ML estimates for real and hypothetical materials (not simulated directly):

Calculations on the (011) surface of Ce4CuGe2Pd [Pc] with ML-r2SCAN yield a surface energy γ of 0.99 J/m2.
With ML-r2SCAN, we obtain for TiMoSi2 [Pnma] an estimated energy gap of 0.00 eV.
Calculations on LiBiS2 [R-3m] with ML-r2SCAN yield a bulk modulus of 45.1 GPa.
With ML-HSE06, we obtain for K1 Mn1 Mo2 O8 [P1̄, No. 2] an estimated energy gap of 3.17 eV.
With ML-r2SCAN, we obtain for the (001) surface of B8 Hf3 O24 Si1 Sr4 [P1̄, No. 2] a VBM depth below vacuum of 6.48 eV.
Calculations on C1 La2 S1 [R3̄m, No. 166] with ML-r2SCAN yield a bulk modulus of 89 GPa.
With ML-r2SCAN+rVV10, we obtain for TaSe₂/1L-PtS₂ a rigid work of separation of 0.30 J/m2.
Calculations on the Br self-interstitial in Br3 Ca1 Cs1 [P6₃/mmc, No. 194] with ML-DD-RSH-CAM (remark: further charges may be stable) yield a charge-state transition level (0/+1) referenced to the VBM of 2.40 eV.
With ML-HSE06, we obtain for HgCr2GeSi3S [Immm] an estimated energy gap of 0.00 eV.
Calculations on Ba1 Gd2 S4 [Pnma, No. 62] with ML-r2SCAN+rVV10 (remark: without LO-TO splitting) yield a highest Γ-point phonon frequency of 324 1/cm.
With ML-r2SCAN, we obtain for Hf1 O4 Pt1 [Cmmm, No. 65] (remark: without LO-TO splitting) a highest Γ-point phonon frequency of 770 1/cm.
With ML-r2SCAN, we obtain for Re-doped Pt at 600 K a grain boundary segregation free energy of -0.01 eV.
With ML-DD-r2SCANH with spin-orbit coupling, we obtain for Ca4TeSe3 [P-43m] an estimated energy gap of 4.53 eV.
With ML-r2SCAN, we obtain for Rh1 Y4 Zn3 [Im3̄m, No. 229] a bulk modulus of 76 GPa.
Calculations on a-Ge–As–Te (16 at.% Ge, 41 at.% As and 43 at.% Te) with ML-r2SCAN+rVV10 (remark: a learned potential made the glass) yield a Young's modulus (Y) of 22.4 GPa.
With ML-r2SCAN, we obtain for the (010) surface of P1 Sc5 Te5 [C2/m, No. 12] a surface energy γ of 0.42 J/m2.
With ML-r2SCAN+rVV10 with HSE06 band edges, we obtain for Pn-3m SiC2N4(110) on Pa-3 RuSe2(100) a VBM of SiC₂N₄ relative to RuSe₂ of -1.27 eV.
Calculations on a-As–Sb–S (14 at.% As, 12 at.% Sb and 74 at.% S) with ML-r2SCAN+D3 (remark: a learned potential made the glass) yield a form. energy of -0.03 eV/atom.
Calculations on W-doped Al at 850 K with ML-r2SCAN yield a grain boundary segregation free energy of -0.35 eV.
Calculations on Au3In on Ga2AsP(110) with ML-r2SCAN with HSE06 band edges (remark: this method failed a lab check) yield a Schottky barrier height for electrons of 1.32 eV.
Calculations on the junction between CaSnO₃ and BaZrO₃, strained to Ba₀.₅Sr₀.₅ZrO₃ (001) with an ML model of a dielectric-dependent hybrid with spin–orbit coupling (remark: this method failed a lab check) yield a VBM of CaSnO₃ relative to BaZrO₃ of -0.25 eV.
Calculations on Hf1 Mn9 W2 [R3̄m, No. 166] with ML-r2SCAN yield a bulk modulus of 108 GPa.
Calculations on the (0001) surface of Mg8Nb2Al10Fe5Rh8 [R3m] with ML-r2SCAN yield a r²SCAN ΔE_ads(C) of 2.61 eV.
With ML-r2SCAN+rVV10, we obtain for CoAl(110)/litharge-structured PbO(001) (remark: this method failed a lab check) a work of separation (WoS) of 0.74 J/m2.